formula; functional; remark; mass density [g/cm^3]
(SnO2)0.579(In2O3)0.176(Al2O3)0.082(ZnO)0.164 glass; ML-r2SCAN+rVV10; a learned potential made the glass; 6.25
(SiO2)0.46(MgO)0.44(WO3)0.1 glass; ML-r2SCAN+rVV10; a learned potential made the glass; 3.34
non-crystalline Co61Al19Zr10P10 (at.%); ML-r2SCAN; a learned potential made the glass; 7.04
Zr59Si9B32 glass (at.%); ML-r2SCAN; a learned potential made the glass; 5.92
(ZrO2)0.7(HfO2)0.15(SiO2)0.15 glass; ML-r2SCAN+rVV10; a learned potential made the glass; 5.65
(Al2O3)0.226(SiO2)0.439(CaO)0.271(Y2O3)0.065 glass; ML-r2SCAN+rVV10; a learned potential made the glass; 3.03
(Al2O3)0.429(MgO)0.371(SiO2)0.2 glass; ML-r2SCAN+rVV10; a learned potential made the glass; 2.97
(SiO2)0.62(ZrO2)0.38 glass; ML-r2SCAN+rVV10; a learned potential made the glass; 3.32
non-crystalline Fe68B13P19 (at.%); ML-r2SCAN; a learned potential made the glass; 6.88
Ta0.96Ga0.04O1.7N0.51 glass; ML-r2SCAN+rVV10; a learned potential made the glass; 8.14
Co23Zr15La13N49 glass (at.%); ML-r2SCAN; a learned potential made the glass; 6.33
(Al2O3)0.361(SiO2)0.395(HfO2)0.245 glass; ML-r2SCAN+rVV10; a learned potential made the glass; 4.18
(Y2O3)0.341(La2O3)0.246(HfO2)0.413 glass; ML-r2SCAN+rVV10; a learned potential made the glass; 6.57
non-crystalline Fe74Co7Y5P14 (at.%); ML-r2SCAN; a learned potential made the glass; 7.07
amorphous Se54W25As21 oxide; ML-r2SCAN+rVV10; a learned potential made the glass; 4.74
(HfO2)0.964(B2O3)0.036 glass; ML-r2SCAN+rVV10; a learned potential made the glass; 9.16
Sb49Te32Se19 glass (at.%); ML-r2SCAN+rVV10; a learned potential made the glass; 5.76
amorphous In70Al16As14 oxide; ML-r2SCAN+rVV10; a learned potential made the glass; 6.06
(ZnO)0.63(B2O3)0.205(Al2O3)0.164 glass; ML-r2SCAN+rVV10; a learned potential made the glass; 3.87
Ge16Sb22Se62 glass (at.%); ML-r2SCAN+rVV10; a learned potential made the glass; 4.71
amorphous Al42Si31Y22B5 oxynitride with 47% N; ML-r2SCAN+rVV10; a learned potential made the glass; 3.55
non-crystalline Mo59Ta26Ni15 (at.%); ML-r2SCAN; a learned potential made the glass; 11.86
(La2O3)0.399(ZrO2)0.601 glass; ML-r2SCAN+rVV10; a learned potential made the glass; 5.92
Te91S9 glass (at.%); ML-r2SCAN+rVV10; a learned potential made the glass; 5.56
amorphous In45Ge8Sb5Se42; ML-r2SCAN+rVV10; a learned potential made the glass; 5.88
Y2O3–Al2O3 glass (80 mol% Y2O3, 20 mol% Al2O3); ML-r2SCAN+rVV10; a learned potential made the glass; 4.81
(La2O3)0.416(HfO2)0.292(BaO)0.248(Sc2O3)0.044 glass; ML-r2SCAN+rVV10; a learned potential made the glass; 6.49
Te70N30 glass; ML-r2SCAN; a learned potential made the glass; 5.33
Ge36Te23S41 glass (at.%); ML-r2SCAN+rVV10; a learned potential made the glass; 3.92
amorphous Mg83Ba17 oxide; ML-r2SCAN+rVV10; a learned potential made the glass; 3.64
(Ga2O3)0.248(In2O3)0.207(Al2O3)0.198(SnO2)0.347 glass; ML-r2SCAN+rVV10; a learned potential made the glass; 5.60
amorphous La76Hf24 oxide; ML-r2SCAN+rVV10; a learned potential made the glass; 6.94